Compound  Space group  Method  Phonon-limited resistivity at 300 K [μΩ cm]
Ga3GeAs4  Cm  ML-r²SCAN  40.5
V2H2Te  P-3m1  ML-r²SCAN  47